Estimates, from a fitted model

Columns: ML-estimated bulk modulus B [GPa]; ML-estimated highest Γ-point phonon frequency [wavenumbers]
Pb0.58Sn0.42S (space group Pnma, orthorhombic) is 39.4 260
Rb2Eu3Fe6Te10 is 23.8 242
Sr2Tl0.6Ag0.4CaMo5.24 is 83 298
Sr2CaZn2(BiO4)2 is 72 665
Zn2Ta2O7 is 144 910
Sn10GeSe3S9 is 30.3 315
Rb0.9K0.1O2 is 20.5 1170
H0.5I0.95Cl0.05O2 is 27.2 1799
Zr3TaTe8 is 33.1 225
TlBa2PrSr2O7 is 90 566
HgTe0.3Se0.7 is 51 168
Co0.9Fe0.1O (space group Fm-3m, cubic) is 180 494
VSiS is 124 455
AgCr(SiO3)2 is 138 1062
LuAl2O4 (space group R-3m, rhombohedral) is 198 854
Y2Fe3Si3O12 is 137 984